ML estimates for known or invented materials (not simulated directly).

When the β-Al₀.₂₅In₀.₂₅Ga₁.₅O₃–β-Al₀.₅In₀.₅GaO₃ heterointerface (substrate: β-AlIn₀.₂₅Ga₀.₇₅O₃(010)) is calculated with an ML model of a dielectric-dependent hybrid + spin-orbit coupling (remark: this method failed a lab check), the CBO (second layer − the first layer) is -0.11 eV.

We ran an ML model of a dielectric-dependent hybrid + spin-orbit coupling on the Sr₀.₅Pb₀.₅TiO₃–lanthanum scandate heterointerface (substrate: Sr₀.₅Pb₀.₅Zr₀.₂₅Ti₀.₇₅O₃(001)) (remark: this method failed a lab check) and found that its CBO (second layer − the first layer) is 2.69 eV.